# Learned estimates of DFT results for materials that may not exist (not first-principles results)

At the ML-r2SCAN+rVV10 level, tetragonal CaCs8I10 in P-4, tetragonal shows a conduction-band effective mass of 0.4 m_e.
At the ML-HSE06 hybrid DFT level, gallium-site iron in tetragonal GaCuSr2O3S in P4/nmm, tetragonal (remark: further charges may be stable) shows an acceptor ionization energy (0/-1) of 1.2 eV.
According to ML-r2SCAN+rVV10 with HSE06 band edges, α-In2Se3 monolayer (tetrahedral In down)/Ir(111) (remark: this method failed a lab check) has an E_c − E_F at the interface of 0.6 eV.
According to ML-DD-RSH-CAM, C on Cl's site in C13H11ClO3 in P21 (remark: further charges may be stable) has an acceptor ionization energy (0/-1) of 3.7 eV.
According to ML-r2SCAN meta-GGA, orthorhombic Sc4GaNBi in Cmcm, orthorhombic has an unscreened plasma frequency of 2.1 eV.
At the ML-r2SCAN meta-GGA level, CoPb on amorphous HfO2 with 4.5 O/nm² between them (remark: a learned potential made the glass) shows an unrelaxed W_ad of 1.7 J/m².
According to ML-r2SCAN+rVV10, a-Al–Na–O (35.6 at.% Al, 7.3 at.% Na and 57.1 at.% O) (remark: a learned potential made the glass) has an elastic modulus of 124 GPa.
At the ML-r2SCAN with HSE06 band edges level, an oxygen monovacancy in triclinic CuS2O7 in P-1, triclinic (remark: further charges may be stable) shows a transition level ε(+1/0) measured from the VBM of 0.8 eV.